# Learned estimates of DFT results for possibly hypothetical materials (not simulated directly)

formula; method; unrelaxed work of separation W_sep [J/m²]
ZrC(100)/monolayer MoSi2N4; ML-r2SCAN+rVV10; 0.39
monolayer PtS2 on 1T-TaSe2; ML-r2SCAN+rVV10; 0.29
monolayer α-In2Se3 (tetrahedral In down) on Mg(10-10); ML-r2SCAN+rVV10; 1.10
MoSi2(110)/monolayer HfSe2; ML-r2SCAN+rVV10; 0.74